ML-r²SCAN predicts that CuCo$_6$TiS$_5$ (I$\bar{4}$3m, no. 217) has a C$_{11}$ of 186 GPa.

ML-r²SCAN predicts that Ga$_4$Cu$_6$Sr (P$\bar{6}$m2, no. 187) has a C$_{11}$ of 154 GPa.

ML-r²SCAN gives Nb$_4$Mn$_3$ (P$\bar{1}$, no. 2) a C$_{11}$ of 212 GPa.

ML-r²SCAN+rVV10 predicts that CsBaP (P4/nmm) has a C$_{11}$ of 35 GPa.

ML-r²SCAN gives Ni$_2$ZnPt$_2$RhZr$_3$ (Amm2, no. 38) a C$_{11}$ of 237 GPa.

ML-r²SCAN predicts that Ta$_3$AgIr$_2$ (Cmmm, no. 65) has a C$_{11}$ of 373 GPa.

ML-r²SCAN gives Zn$_4$La$_5$ (C2/m, no. 12) a C$_{11}$ of 55 GPa.

ML-r²SCAN predicts that Ge$_3$Pt$_2$Se$_3$ (R$\bar{3}$, no. 148) has a C$_{11}$ of 191 GPa.

ML-r²SCAN gives AgDyGe (P6$_3$mc, no. 186) a C$_{11}$ of 170 GPa.

ML-r²SCAN+U gives BaLu2NiO5 (Immm) a C$_{11}$ of 315 GPa.

ML-r²SCAN+rVV10 predicts that AlBaP (P4/nmm, no. 129) has a C$_{11}$ of 74 GPa.

ML-r²SCAN predicts that SnNb$_4$Pd$_2$Zr$_4$ (P$\bar{4}$, no. 81) has a C$_{11}$ of 200 GPa.